Mg2Cu2Ge (C2/c)
functional: ML-r2SCAN
K: 78 GPa

ZnMnVGe2 (#38)
functional: ML-r2SCAN
Curie–Weiss temperature: -267 K

Y3Ge2Pt10 (#147)
functional: ML-r2SCAN
lightness (L*): 79.3

IrScCa2 (#123)
functional: ML-r2SCAN
ε2 at 633 nm: 11.5

MoInBaF6 (#163)
functional: ML-r2SCAN+U shifted to the HSE06 gap
direct absorption edge (α = 10 μm⁻¹): 4.34 eV

Ga2InNbB5 (#191)
functional: ML-r2SCAN
cV(298 K): 0.405 J/g·K

In2Ni8Sb (#123)
functional: ML-r2SCAN
Poisson ratio (ν): 0.326

LuFe2Sr2F11 (#145)
functional: ML-r2SCAN+U shifted to the HSE06 gap
optical anisotropy Δn in the long-wavelength limit: 0.0084

AlCu15Ag18W8 (Cm)
functional: ML-r2SCAN
resistivity–mean free path product (ρλ): 17.8 ×10⁻¹⁶ Ω m²

AgCd2InSe4 (P21)
functional: ML-r2SCAN
electronic contribution to the polarizability: 36.0 Å³ per formula unit

(10-10)-oriented Ru2CaRa3O9 surface (#194)
functional: ML-r2SCAN
isotropic surface stress f (tensile positive): 0.54 N/m

Ti3Fe4V4 (Immm)
functional: ML-r2SCAN
elastic constant C12: 79 GPa

Mn2GeSe4 (#121)
functional: ML-r2SCAN+rVV10
in-plane (ab) hole effective mass: 2.01 m_0

Ga4CaSrO8 (#13)
functional: ML-r2SCAN
frequency of the highest polar LO mode: 829 cm-1

AlNb3(PO4)6 (R3)
functional: ML-r2SCAN
effective mass of electrons along the crystallographic c axis: 7.2 m_0

Y4Te2SeO4 (#12)
functional: ML-r2SCAN+rVV10
cV(298 K): 0.318 J/g·K

TaAg6P3PtW3 (C2)
functional: ML-r2SCAN
K: 145 GPa

NbRh3 on 4H-SiC(000-1)
functional: ML-r2SCAN with HSE06 band edges
remark: this method failed a lab check
EF − Ev at the interface: 1.96 eV

Sn4TeS3 (Pm)
functional: ML-r2SCAN+rVV10
vibrational free energy F_vib at T = 298 K: -48 meV atom⁻¹

TaZrInO6 (#163)
functional: ML-r2SCAN
in-plane (ab) hole effective mass: 6.7 m_0

Gd3Y2P5 (F-43m)
functional: ML-r2SCAN+rVV10
logarithmic derivative of the magnetic moment with respect to volume: 0.10

GaScS3 (#90)
functional: ML-r2SCAN+rVV10
energy difference between the first and second conduction bands: 0.05 eV

Ni4YCa3 (#164)
functional: ML-r2SCAN
Debye sound velocity vD: 2.48 km/s

ZnSnSiO5 (Pnma)
functional: ML-r2SCAN + spin-orbit coupling
spin-splitting parameter α of the valence band: 0.0000 eV Å

Ca4SrTe5 (#139)
functional: ML-r2SCAN+rVV10 shifted to the HSE06 gap
optical anisotropy Δn in the long-wavelength limit: 0.0015

GaCu2Y (#225)
functional: ML-r2SCAN
resistivity–mean free path product (ρλ): 14.0 ×10⁻¹⁶ Ω m²

AlGa2Sb3 (#119)
functional: ML-r2SCAN+rVV10 and r2SCAN
effective mass of the hole polaron: 0.298 m_0

LaPt2Au3 (P6/mmm)
functional: ML-r2SCAN
density of states at the Fermi energy including spin-orbit interaction: 0.233 per eV per atom

AuPdBa2Te4 (#38)
functional: ML-r2SCAN
Debye sound velocity vD: 1.68 km/s

CsBi2S3F (P21/m)
functional: ML-r2SCAN
elastic constant C66: 18.9 GPa

Sr2SeS4I2 (#15), temperature: 300 K
functional: ML-r2SCAN
median heat-carrier MFP: 8.2 nm

Ag2GeVTe4 (Fmm2)
functional: ML-r2SCAN+rVV10
bandgap calculated with spin–orbit coupling (SOC): 0.01 eV